Properties predicted by machine learning for known or invented materials (not calculations).

formula; space group; system; method; remark; result
FeO6Sb3; P-1; -; ML-PBEsol+U; without LO-TO splitting; highest phonon wavenumber at q = 0 (without LO–TO splitting) 736 cm^-1
InMgS8ScSi2; P21/c; -; ML-r2SCAN; -; estimated band-gap energy 2.46 eV
O4SbZr; P-1; H at an interstitial site; an ML model of the study of a defect (r2SCAN, against HSE06's band edges); further charges may be stable; defect formation enthalpy at mid-gap E_F under the growth conditions most favourable to the defect 0.62 eV
Co3InSr4; P4/mmm; -; ML-r2SCAN; -; shear elastic modulus 19.3 GPa
Ga4GeTe4; Pa-3; -; ML-r2SCAN+rVV10; -; isotope-pure κ_ph at room temperature, averaged over directions (BTE, r2SCAN) 5.1 W/m-K
two-layer Nb3HfS8 slab; -; -; ML-r2SCAN+rVV10; this method failed a lab check; interfacial work of separation 0.346 J m⁻²
amorphous Si60Ni40 oxynitride with 25% N; -; -; ML-r2SCAN+rVV10; a learned potential made the glass; Young modulus 104 GPa
two-layer TiTeSe slab; -; -; ML-r2SCAN+rVV10; this method failed a lab check; interfacial work of separation 0.331 J m⁻²
Cr2O9Te3; P63/m; neutral missing O atom, O-rich limit; ML-r2SCAN; -; ΔE_f 3.06 eV
Lu3O6Sm; Ia-3; neutral missing O atom, O-rich limit; ML-r2SCAN; -; ΔE_f 7.00 eV
(10-11)-oriented ScTa2 surface; P63/mmc; -; ML-r2SCAN+rVV10; -; vacuum work function 3.58 eV
RbK2Au3As2; R-3m; -; ML-HSE06; -; estimated band-gap energy 1.46 eV
AsIn2O8P; Cmmm; -; ML-r2SCAN+U; without LO-TO splitting; highest phonon wavenumber at q = 0 (without LO–TO splitting) 927 cm^-1
single-layer bismuth oxychloride in contact with Ta2Se; -; -; ML-r2SCAN+rVV10; -; unrelaxed W_sep 0.26 J m⁻²
two-layer NaTaCl6 slab; -; -; ML-r2SCAN+rVV10; this method failed a lab check; interfacial work of separation 0.217 J m⁻²
Al2Lu4S9; P-3c1; -; ML-r2SCAN+rVV10; -; isotope-pure κ_ph at room temperature, averaged over directions (BTE, r2SCAN) 2.92 W/m-K
O3VY; Imma; -; ML-HSE06; -; estimated band-gap energy 2.58 eV
AgAlY6; I4/mmm; V(Al) migration, path: the easiest; ML-r2SCAN on a learned potential's paths; -; E_m 1.51 eV
Ag3Hf on amorphous alumina; -; -; ML-r2SCAN; "a learned potential made the glass; this method failed a lab check"; metal gate effective work function 3.93 eV
(010)-oriented CaH8Mg3Ni2 surface; P-1; -; ML-r2SCAN; -; ionization potential 3.76 eV
Si0.76Ta0.13Ti0.11O2.065 glass; -; -; ML-r2SCAN; a learned potential made the glass; estimated E_g including tail states 3.84 eV
ClO9ReS2; P-1; -; ML-HSE06; -; high-frequency dielectric constant 2.77
As2Ba5O10; Pc; at 300 kelvin; ML-r2SCAN; -; phonon thermal conductivity of the isotopically pure crystal 0.64 W/m-K
(110)-oriented GaHf3N4 surface; Pm-3m; -; ML-r2SCAN+rVV10; -; surface energy 1.35 J m⁻²
Bi16Zr7GeO40; Cm; (010) surface; ML-r2SCAN; -; surface energy 0.85 J m⁻²
(110)-oriented Co2PbZr surface; Fm-3m; -; ML-RPBE; -; DFT-RPBE OH adsorption energy -1.18 eV
crystalline Ti3Mo on amorphous HfSiO4 with 2 O/nm² between them; -; -; ML-r2SCAN; a learned potential made the glass; rigid work of separation 2.76 J m⁻²
amorphous Ge54Si46 oxynitride with 36% N; -; -; ML-r2SCAN+rVV10; a learned potential made the glass; ρ 3.58 g/cm3
CdLa; P21/m; -; ML-r2SCAN, from the Fermi surface; -; direction-averaged plasma frequency 3.10 eV
monolayer GaSe on ZrTe2; -; -; ML-r2SCAN+rVV10 with HSE06 band edges; this method failed a lab check; electron Schottky barrier 1.62 eV
PtSnTi6; Pm-3; -; ML-r2SCAN; -; plasma frequency ω_p 2.32 eV
CdSTe4Zn4; Imm2; -; ML-HSE06; -; high-frequency dielectric constant 6.97